ML estimates for materials that may not exist (not calculations)

ML-r2SCAN+U gives ScCrTeO6 (P-31c) an elastic constant (C12) of 141 GPa.
ML-r2SCAN+U shifted to the HSE06 gap predicts that HfZrMnPO6 (P-3m1) has a predicted onset above band gap of 0.385 eV.